Predictions of a model fitted to DFT for materials that may not exist (not simulated directly):

We ran ML-r2SCAN on Ba3LaF9 (space group P3m1) and found that its E_form is -3.92 eV/atom.

We ran ML-r2SCAN on monoclinic Ag₄CrF₇ (space group P2₁, #4) and found that its E_form is -1.79 eV/atom.

When orthorhombic Sr₆Pd₂Au (space group Immm, #71) is calculated with ML-r2SCAN, the E_form is -0.47 eV/atom.

When K3Nb2AgTe2S4 (space group P2/m) is calculated with ML-HSEsol, the E_form is -1.07 eV/atom.

We ran ML-r2SCAN on GdGeSe (space group Pnma) and found that its E_form is -1.37 eV/atom.

We ran ML-r2SCAN on tetragonal AgHg₂ (space group I4/mcm, #140) and found that its E_form is 0.04 eV/atom.

We ran ML-r2SCAN+rVV10 on Sc4Zr2C5 (space group I4/mmm) and found that its E_form is -0.74 eV/atom.

When Zr3RhPt2ZnTi2 (space group Amm2) is calculated with ML-r2SCAN, the E_form is -0.84 eV/atom.

When rhombohedral Ba₂Mg₁₇ (space group R3̄m, #166) is calculated with ML-r2SCAN, the E_form is -0.05 eV/atom.

When tetragonal La₅ZnIn₄ (space group P4/mmm, #123) is calculated with ML-r2SCAN, the E_form is -0.57 eV/atom.

We ran ML-r2SCAN on monoclinic Ca₈Pt₂Sb (space group C2/m, #12) and found that its E_form is -0.67 eV/atom.

When monoclinic Sr₄Mg₃GeP₃S₁₄ (space group P2₁, #4) is calculated with ML-r2SCAN+rVV10, the E_form is -1.38 eV/atom.

We ran ML-r2SCAN on tetragonal Pt₅Al₃ (space group P4/mmm, #123) and found that its E_form is -0.94 eV/atom.

We ran ML-r2SCAN+rVV10 on monoclinic Hg(VF₆)F (space group P2₁/c, #14) and found that its E_form is -2.51 eV/atom.

When KNaSe (space group P4/nmm) is calculated with ML-r2SCAN+rVV10, the E_form is -1.32 eV/atom.

When orthorhombic ZrO₃Sb₂ (space group Cmc2₁, #36) is calculated with ML-r2SCAN, the E_form is -2.10 eV/atom.

When Sc4Co2Pt (space group R-3m) is calculated with ML-r2SCAN, the E_form is -0.47 eV/atom.

When monoclinic In(PbO₃)F (space group P2₁/m, #11) is calculated with ML-r2SCAN, the E_form is -1.61 eV/atom.

When orthorhombic LiMgTlZn₄HgS₈ (space group Imm2, #44) is calculated with ML-r2SCANh, the E_form is -0.94 eV/atom.

When UBC (space group P4122) is calculated with ML-r2SCAN, the E_form is -0.47 eV/atom.

We ran ML-HSE06+D3 on LiTlSrO3 (space group P21/m) and found that its E_form is -1.77 eV/atom.

We ran ML-HSE06+D3 on Re8Te8O8AtCl31 (space group P1) and found that its E_form is -0.86 eV/atom.

When Ti2TaBi (space group Cm) is calculated with ML-r2SCAN, the E_form is -0.08 eV/atom.

We ran ML-r2SCAN on orthorhombic Ca₂FeCd₅ (space group Cmcm, #63) and found that its E_form is -0.12 eV/atom.

When tetragonal La₂Y₉Sc (space group P4/mmm, #123) is calculated with ML-r2SCAN, the E_form is 0.07 eV/atom.

When Al3GaB6Pd3Au (space group I4mm) is calculated with ML-LDA, the E_form is -0.28 eV/atom.

We ran ML-r2SCAN on orthorhombic LaPtGaSi (space group Cmcm, #63) and found that its E_form is -1.07 eV/atom.

When Pd4B (space group C2/c) is calculated with ML-r2SCAN, the E_form is -0.22 eV/atom.

When hexagonal LaZrGe (space group P6̄2m, #189) is calculated with ML-r2SCAN, the E_form is -0.66 eV/atom.

We ran ML-r2SCAN on cubic PdAs₂ (space group Fd3̄m, #227) and found that its E_form is -0.18 eV/atom.

When Zr4CuIr7 (space group P4bm) is calculated with ML-r2SCAN, the E_form is -0.78 eV/atom.

When orthorhombic Ba₅In₄₁Ga₃Bi₁₀ (space group Fmm2, #42) is calculated with ML-r2SCAN, the E_form is -0.19 eV/atom.